* Er3In6Cu4Si3Pd2 (space group Cm, monoclinic): ML-DFT (PBEsol) formation enthalpy -0.5 eV per atom
* PbAs2O6 (space group P-31m, trigonal), Si-for-As substitution: an ML model of the study of a defect (r²SCAN+rVV10, against HSE06's band edges) (remark: further charges may be stable) energy of formation of the defect with the Fermi energy at the gap centre, in the growth limit that favours it 0.4 eV
* interface between Rh2Sn and Si(111), with Au segregated at the interface: ML-r²SCAN with HSE06 band edges (remark: this method failed a lab check) n-SBH 0.7 eV
* Ag(110)–PdSe2 monolayer interface: ML-r²SCAN+rVV10 with HSE06 band edges (remark: this method failed a lab check) n-SBH 0.7 eV
* Gd3C6N11 (space group P4bm, tetragonal): ML-r²SCAN+rVV10 formation enthalpy -0.7 eV per atom
* amorphous 41.6La2O3-39.4SiO2-14.6HfO2-4.4Y2O3 (mol%): ML-r²SCAN with HSE06's shift (remark: a learned potential made the glass; this method failed a lab check) predicted Tauc optical gap 5.7 eV
* NiTcN2 (space group R3m, rhombohedral): ML-DFT (r2SCAN) bulk modulus B 282 GPa
* Sr2In2O5 (space group Fmmm, orthorhombic): ML-DFT (r2SCAN) bulk modulus B 110 GPa